Surrogate-model predictions

Q: What does ML-r2SCAN+rVV10 give for cubic Ir2P (110) on cubic Nb3Sn (110)?
A: The work of separation is 5.2 J/m².

Q: What does ML-r2SCAN+rVV10 give for W (110) [Pm-3n] on cubic Ni3Si (100)?
A: The work of separation is 5.3 J/m².